Surrogate-model predictions

1. cubic LiZn(100) with a D8m W5Si3(100) overlayer: surrogate r2SCAN+rVV10 ideal work of separation (W_sep) 2.17 J/m^2
2. I4/mmm Y2BiO2(001) on Fm-3m Ir(100): surrogate r2SCAN+rVV10 ideal work of separation (W_sep) 4.16 J/m^2
3. orthorhombic BaPdS2(010) with an α-W(100) overlayer: surrogate r2SCAN+rVV10 (remark: this method failed a lab check: work of separation) ideal work of separation (W_sep) 2.3 J/m^2
4. hexagonal WN(0001) with a face-centered cubic Pt(110) overlayer: surrogate r2SCAN+rVV10 ideal work of separation (W_sep) 5.96 J/m^2
5. Imm2 Cu2SnTe3(010) on Pnma CaTiO3(100): surrogate r2SCAN+rVV10 (remark: this method failed a lab check: work of separation) ideal work of separation (W_sep) 0.36 J/m^2
6. orthorhombic BaBr2(101) with a hexagonal BN(0001) overlayer: surrogate r2SCAN+rVV10 ideal work of separation (W_sep) 0.23 J/m^2
7. P63/mmc Mg(10-11) on C2/c Ta2O5(100): surrogate r2SCAN+rVV10 (remark: this method failed a lab check: work of separation) ideal work of separation (W_sep) 0.87 J/m^2
8. cubic Ir(100) with an orthorhombic YGe(001) overlayer: surrogate r2SCAN+rVV10 ideal work of separation (W_sep) 4.09 J/m^2
9. Pna21 BiInO3(100) on Fm-3m BaO(100): surrogate r2SCAN+rVV10 ideal work of separation (W_sep) 0.8 J/m^2
10. P63/mmc Ti(10-11) on P63/mmc WSe2(0001): surrogate r2SCAN+rVV10 (remark: this method failed a lab check: work of separation) ideal work of separation (W_sep) 1.54 J/m^2
11. defect chalcopyrite ZnIn2Te4(100) with a cubic InP(110) overlayer: surrogate r2SCAN+rVV10 ideal work of separation (W_sep) 0.55 J/m^2
12. NiAl(110) on V-ended V2AlC(0001) (211 MAX structure): surrogate r2SCAN+rVV10 (remark: this method has passed no lab check, and failed one on pairs that react) separation work 4.42 J/m^2
13. Sr(001) on Mg-ended KMgF3(001) (cubic perovskite structure): surrogate r2SCAN+rVV10 (remark: this method failed a lab check: a work of adhesion's change between two substrates) separation work 0.35 J/m^2
14. Pm-3n Nb3Sn(110) on Fd-3m HfMo2(110): surrogate r2SCAN+rVV10 ideal work of separation (W_sep) 6.26 J/m^2
15. Cmcm AgCuS(001) on C2/c BiO2(111): surrogate r2SCAN+rVV10 ideal work of separation (W_sep) 1.48 J/m^2
16. hexagonal PbI2(0001) [4H polytype] with a hexagonal Ru(0001) overlayer: surrogate r2SCAN+rVV10 (remark: this method failed a lab check: work of separation) ideal work of separation (W_sep) 0.57 J/m^2
17. tetragonal SnO2(110) with a tetragonal TaRu(110) overlayer: surrogate r2SCAN+rVV10 (remark: this method failed a lab check: work of separation) ideal work of separation (W_sep) 3.12 J/m^2
18. cubic ZnS(100) with a hexagonal Ti(10-11) overlayer: surrogate r2SCAN+rVV10 (remark: this method failed a lab check: work of separation) ideal work of separation (W_sep) 3.22 J/m^2
19. t-HfO2(001) with a rhombohedral InF3(10-14) overlayer: surrogate r2SCAN+rVV10 ideal work of separation (W_sep) 1.89 J/m^2
20. cubic RuSi(100) with a face-centered cubic Rh(111) overlayer: surrogate r2SCAN+rVV10 (remark: this method failed a lab check: work of separation) ideal work of separation (W_sep) 4.49 J/m^2
21. Pm-3m FeNi3(110) on Aea2 Si2CN4(100): surrogate r2SCAN+rVV10 (remark: this method failed a lab check: work of separation) ideal work of separation (W_sep) 1.92 J/m^2
22. cubic NiMnSb(111) with a face-centered cubic Ag(100) overlayer: surrogate r2SCAN+rVV10 ideal work of separation (W_sep) 2.27 J/m^2
23. α-Al(100) with a body-centered cubic Na(110) overlayer: surrogate r2SCAN+rVV10 ideal work of separation (W_sep) 1.07 J/m^2
24. orthorhombic V2C(110) with a cubic Nb3Sn(100) overlayer: surrogate r2SCAN+rVV10 ideal work of separation (W_sep) 4.33 J/m^2